Surrogate-model predictions

We ran ML-predicted r2SCAN+rVV10 on Pnnm nickel diantimonide (101)/Pm3̄m NdHg(111) and found that its ideal work of separation is 2.06 J/m2.
When Fm3̄m gold(111)/P3̄m1 praseodymium oxysulfide (0001) is calculated with ML-predicted r2SCAN+rVV10 (remark: this method failed a lab check: work of separation), the ideal work of separation is 0.94 J/m2.
When anti-CdI2-type diniobium carbide (0001) with a sodium(110) overlayer is calculated with ML-predicted r2SCAN+rVV10 (remark: this method has passed no lab check, and failed one on pairs that react), the ideal work of separation is 1.41 J/m2.
We ran ML-predicted r2SCAN+rVV10 on F4̄3m copper(I) iodide (110)/P4₂/mnm magnesium hydride (101) and found that its ideal work of separation is 0.52 J/m2.
When P2₁/m niobium triselenide (001)/Cmcm sodium tetrafluoroaluminate (010) is calculated with ML-predicted r2SCAN+rVV10 (remark: this method failed a lab check: work of separation), the ideal work of separation is 0.25 J/m2.
When Pb-ended tetragonal perovskite-type lead titanate (100) with a nickel(111) overlayer is calculated with ML-predicted r2SCAN+rVV10 (remark: this method failed a lab check: a work of adhesion's change between two substrates), the ideal work of separation is 1.13 J/m2.
We ran ML-predicted r2SCAN+rVV10 on I4₁/amd dimolybdenum nitride (001)/I4/mcm ditantalum boride (001) and found that its ideal work of separation is 5.16 J/m2.
When Fm3̄m platinum(100)/Fm3̄m potassium hexafluorosilicate (111) is calculated with ML-predicted r2SCAN+rVV10 (remark: this method failed a lab check: work of separation), the ideal work of separation is 0.3 J/m2.
When wurtzite-type aluminum nitride (101̄0) with a hafnium(0001) overlayer is calculated with ML-predicted r2SCAN+rVV10 (remark: this method failed its lab check), the ideal work of separation is 2.84 J/m2.
We ran ML-predicted r2SCAN+rVV10 on R3̄m Bi₂GeTe₄(0001)/P6₃/mmc SrCuAs(112̄0) and found that its ideal work of separation is 0.65 J/m2.
When I4̄2m V₃S(110)/P4₂/mnm titanium dioxide (110) is calculated with ML-predicted r2SCAN+rVV10 (remark: this method failed a lab check: work of separation), the ideal work of separation is 1.94 J/m2.
We ran ML-predicted r2SCAN+rVV10 on Pnnm NiSb2(101) on C2/m Pt3Si(110) and found that its ideal work of separation is 2.04 J/m2.
When I4/mcm Pt3Ge(101) on Pm-3m ScAl3(111) is calculated with ML-predicted r2SCAN+rVV10, the ideal work of separation is 3.96 J/m2.
We ran ML-predicted r2SCAN+rVV10 on P63/mmc PdTe(0001) on P63/mmc Sr(0001) and found that its ideal work of separation is 2.49 J/m2.
When R-3m RbLaO2(0001) on P21/c Ba2Bi2O5(011) is calculated with ML-predicted r2SCAN+rVV10, the ideal work of separation is 0.27 J/m2.
We ran ML-predicted r2SCAN+rVV10 on Pnnm platinum dioxide (010)/Pbam Bi₂Al₄O₉(100) and found that its ideal work of separation is 0.6 J/m2.
When I4/mcm Nb5Ge3(110) on Pm-3m AuZn(110) is calculated with ML-predicted r2SCAN+rVV10, the ideal work of separation is 3.18 J/m2.
When R3̄m arsenic(0001)/Fm3̄m dirhodium phosphide (111) is calculated with ML-predicted r2SCAN+rVV10, the ideal work of separation is 1.74 J/m2.
We ran ML-predicted r2SCAN+rVV10 on Fm-3m ThP(100) on P4/nmm BaHCl(001) (remark: this method failed a lab check: work of separation) and found that its ideal work of separation is 0.36 J/m2.
We ran ML-predicted r2SCAN+rVV10 on P6₃/mcm pentatitanium trisilicide (101̄0)/P6₃/mmc titanium monoselenide (101̄0) and found that its ideal work of separation is 2.57 J/m2.
We ran ML-predicted r2SCAN+rVV10 on Fm3̄m gold(111)/P6₃/mmc zinc(0001) and found that its ideal work of separation is 1.89 J/m2.
When wolframite-type magnesium tungstate (1̄11) with a CuPd(110) overlayer is calculated with ML-predicted r2SCAN+rVV10 (remark: this method failed a lab check: a work of adhesion's change between two substrates), the ideal work of separation is 0.92 J/m2.
When C2/m Hf₂Te(001)/R3̄m bismuth(011̄5) is calculated with ML-predicted r2SCAN+rVV10, the ideal work of separation is 0.99 J/m2.
When Pmna PdP₂O₆(010)/I4/mmm Ca₄P₂O(001) is calculated with ML-predicted r2SCAN+rVV10, the ideal work of separation is 0.88 J/m2.